Rough figures, taken from calculations and perturbed at random

- α-GaN, As_N-Li_Ga: approximate hybrid DFT (HSE06) (remark: As_N–Li_Ga can rearrange into a lower defect) transition level below conduction band (0/-1) 1.76 eV
- monoclinic HfO2, N_O-N_O: approximate hybrid DFT (HSE06) transition level above valence band (+1/-2) 2.65 eV